ML estimates for materials that may not exist

Lu2Ca2NaAsTe2O2 (space group C2/m), carriers: holes by ML-HSE06 with spin-orbit coupling where it matters, averaged at 300 K, over all directions → average hole effective mass (HSE06) 0.35 m₀
Be2Sr3Na2Ge5O16 (space group P2_1/c) by ML-r²SCAN → mh 14.0 m₀
C16H11NO2 (space group P-1) by ML-r2SCAN+rVV10 → mh 7.8 m₀
NbHfSrNaO6 (space group F-43m) by ML-r²SCAN → mh 2.10 m₀
Rb2Cu4Te10PtW2 (space group P2/c) by ML-r²SCAN → mh 0.95 m₀
HfSrGe3O9 (space group P-6c2) by ML-r²SCAN → mh 4.3 m₀
ScFr2SbHBr7 (space group P2_1) by ML-r2SCAN+rVV10 → mh 3.22 m₀
Y3B2AsO9 (space group P213) by ML-r²SCAN → mh 17.6 m₀
Rb5InPb8 intermetallic (space group R-3m) by ML-r²SCAN → mh 0.258 m₀
Cs8Li3Al4AgF24 (space group Fm-3m) by ML-r²SCAN → mh 35 m₀
strontium mercury barium selenide (SrHgBa2Se4) (space group I-42m) by ML-r2SCAN+rVV10 → mh 1.11 m₀
yttrium cobalt oxide (YCo3O6) (space group C2/c) by ML-r²SCAN → mh 4.6 m₀
B2H6TeSBr4 (space group P-1) by ML-r2SCAN+rVV10 → mh 2.69 m₀
Si17Li20F2N4O3Se (space group P1) by ML-r2SCAN+rVV10 → mh 0.78 m₀
Hf2RaBaK4H16 (space group Imm2) by ML-r²SCAN → mh 2.44 m₀
MnCuCl2F2 (space group P3) by ML-r2SCAN+U → mh 5.4 m₀
cesium uranium chloride (Cs3UCl6) (space group P2_1/c) by ML-r2SCAN+U+rVV10 → mh 36 m₀
BaBAsO4 (space group P1) by ML-r2SCAN+rVV10 → mh 4.3 m₀
Sc4Se3SCl4 (space group Pm) by ML-r²SCAN → mh 0.83 m₀
C12H14BiBr5N2 (space group P2_1/c) by ML-r2SCAN+rVV10 → mh 1.92 m₀
Zn3Be3Se4S2 (space group P2) by ML-r2SCAN+rVV10 → mh 0.67 m₀
Si5O9 (space group P1) by ML-r2SCAN+U → mh 3.16 m₀
Si24H30B2N2O2 (space group P-1) by ML-r2SCAN+rVV10 → mh 2.59 m₀
ScMgIrSn intermetallic (space group F-43m) by ML-r²SCAN → mh 0.46 m₀
CuTaP2O8 (space group P2_1/m) by ML-r²SCAN → mh 9.5 m₀
GaPSe3 (space group C2/m) by ML-r2SCAN+rVV10 → mh 0.86 m₀
CaAgRhF6 (space group P312) by ML-r²SCAN → mh 11.8 m₀
PdS2 (palladium disulfide) (space group R-3m) by ML-r2SCAN+rVV10 → mh 1.22 m₀
Tb2Ti2O7 (terbium titanate) (space group R3) by ML-r²SCAN → mh 2.97 m₀
Sn2InBeCa2FrCl12 (space group P2_1/m) by ML-r2SCAN+rVV10 → mh 4.5 m₀
Li2Sb4O11 (space group C2/c) by ML-r²SCAN → mh 5.1 m₀
rubidium tantalum indium fluoride (Rb3Ta2InF14) (space group P2_12_12) by ML-r²SCAN → mh 15.8 m₀